| compound | space group | theory | states at Fermi level [per eV per atom] |
|---|---|---|---|
| Ca3C | Immm | ML-vdW-DF3-opt2 | 0.79 |
| Mg₃Zn₂ | P4₂/mnm | ML-DFT (r2SCAN) | 0.298 |
| MnPd₁₂Sn₃ | P4/mmm | ML-DFT (r2SCAN) | 0.520 |
| PdCuSb₂ | Pmma | ML-DFT (r2SCAN) | 0.386 |